Estimated by a model fitted to DFT

Task: estimate the ML-estimated r2SCAN+rVV10 result for cubic RhSi(110)/rhombohedral AlF3(10-14) (remark: this method failed a lab check: work of separation).
Answer: work of separation 0.5 J/m²

Q: What does ML-estimated r2SCAN+rVV10 give for cubic MgAu(110)/monoclinic LuNbO4(110) (remark: this method failed a lab check: work of separation)?
A: The work of separation is 1.4 J/m².

Q: What does ML-estimated r2SCAN+rVV10 give for ZrSi(210) covered by Re(0001) (remark: this method has passed no lab check, and failed one on pairs that react)?
A: The work of separation is 3.6 J/m².

Task: estimate the ML-estimated r2SCAN+rVV10 result for Ti-terminated Ti2SC(0001) covered by Ru(0001) (remark: this method has passed no lab check, and failed one on pairs that react).
Answer: work of separation 5.3 J/m²

Task: estimate the ML-estimated r2SCAN+rVV10 result for cubic LiCl(100)/trigonal GeO2(10-11).
Answer: work of separation 0.9 J/m²

Task: estimate the ML-estimated r2SCAN+rVV10 result for C2/c BiVO4(010) on I4/mmm Ba2ZrS4(001).
Answer: work of separation 0.9 J/m²

Q: What does ML-estimated r2SCAN+rVV10 give for Pbcn V2C(010) on P21/m HfS3(001) (remark: this method failed a lab check: work of separation)?
A: The work of separation is 2 J/m².

Q: What does ML-estimated r2SCAN+rVV10 give for cubic MgCu2(111)/trigonal La2O2S(0001) (remark: this method failed a lab check: work of separation)?
A: The work of separation is 1.1 J/m².

Task: estimate the ML-estimated r2SCAN+rVV10 result for cubic Co(111)/orthorhombic AlInN2(110) [wurtzite (10-10)] (remark: this method failed a lab check: work of separation).
Answer: work of separation 2.1 J/m²

Task: estimate the ML-estimated r2SCAN+rVV10 result for cubic Pd(100)/cubic LuIr2(100).
Answer: work of separation 4.4 J/m²

Q: What does ML-estimated r2SCAN+rVV10 give for TiO2(101) (I4_1/amd)/orthorhombic CaCl2(010)?
A: The work of separation is 0.4 J/m².

Task: estimate the ML-estimated r2SCAN+rVV10 result for orthorhombic CaTi2O4(001)/monoclinic Ga4GeO8(201) (remark: this method failed a lab check: work of separation).
Answer: work of separation 2.7 J/m²

Q: What does ML-estimated r2SCAN+rVV10 give for R-3m Sr3P2O8(0001) on C2/m In2Si2O7(010)?
A: The work of separation is 1.3 J/m².

Q: What does ML-estimated r2SCAN+rVV10 give for hexagonal NiAs(10-10)/tetragonal V8N(110)?
A: The work of separation is 4 J/m².

Task: estimate the ML-estimated r2SCAN+rVV10 result for tetragonal Pt3Ge(112)/cubic BaSe(100) (remark: this method failed a lab check: work of separation).
Answer: work of separation 1.3 J/m²

Q: What does ML-estimated r2SCAN+rVV10 give for Nb2O5(110) covered by Pb(001) (remark: this method failed a lab check: a work of adhesion's change between two substrates)?
A: The work of separation is 0.5 J/m².

Q: What does ML-estimated r2SCAN+rVV10 give for cubic MgAg(110)/cubic YB12(111)?
A: The work of separation is 2.9 J/m².

Task: estimate the ML-estimated r2SCAN+rVV10 result for zinc blende-structured SiC(110) covered by Ag(001) (remark: this method failed its lab check).
Answer: work of separation 1.9 J/m²

Q: What does ML-estimated r2SCAN+rVV10 give for Pm-3m ScRh3(100) on I-43m Ca4Al6O13(100) (remark: this method failed a lab check: work of separation)?
A: The work of separation is 1.5 J/m².

Task: estimate the ML-estimated r2SCAN+rVV10 result for trigonal SrMg2As2(0001)/orthorhombic Sb2S3(100).
Answer: work of separation 0.4 J/m²

Q: What does ML-estimated r2SCAN+rVV10 give for cubic NbRh3(100)/orthorhombic Zn2SnO4(001) [spinel (100)] (remark: this method failed a lab check: work of separation)?
A: The work of separation is 2.7 J/m².

Task: estimate the ML-estimated r2SCAN+rVV10 result for monoclinic AlNbO4(001)/orthorhombic OsP2(101).
Answer: work of separation 0.7 J/m²

Task: estimate the ML-estimated r2SCAN+rVV10 result for tetragonal Nb21S8(110)/cubic LuPd(110).
Answer: work of separation 2.9 J/m²

Task: estimate the ML-estimated r2SCAN+rVV10 result for Fm-3m TaN(100) on Pmmn CrSBr(001) (remark: this method failed a lab check: work of separation).
Answer: work of separation 0.5 J/m²

Q: What does ML-estimated r2SCAN+rVV10 give for cubic RuAl(110)/monoclinic MnPS3(001) (remark: this method failed a lab check: work of separation)?
A: The work of separation is 1.3 J/m².

Q: What does ML-estimated r2SCAN+rVV10 give for tetragonal LaOCl(001)/orthorhombic PbBi2S4(001)?
A: The work of separation is 0.3 J/m².

Q: What does ML-estimated r2SCAN+rVV10 give for Fm-3m Co(100) on Cmcm TiSi2(001)?
A: The work of separation is 4.2 J/m².

Q: What does ML-estimated r2SCAN+rVV10 give for cubic ScAl3(111)/cubic LuRh2(111)?
A: The work of separation is 4.3 J/m².

Task: estimate the ML-estimated r2SCAN+rVV10 result for cubic YIr2(100)/cubic TbAs(100).
Answer: work of separation 2.4 J/m²

Task: estimate the ML-estimated r2SCAN+rVV10 result for Sc(0001) on B-ended ScB2(11−21) (aluminium diboride structure) (remark: this method has passed no lab check, and failed one on pairs that react).
Answer: work of separation 4.7 J/m²

Q: What does ML-estimated r2SCAN+rVV10 give for R-3m HgIn(10-14) on P-3m1 MgCl2(0001) (remark: this method failed a lab check: work of separation)?
A: The work of separation is 0.2 J/m².

Q: What does ML-estimated r2SCAN+rVV10 give for YSi(010) covered by Hf(0001) (remark: this method has passed no lab check, and failed one on pairs that react)?
A: The work of separation is 2.3 J/m².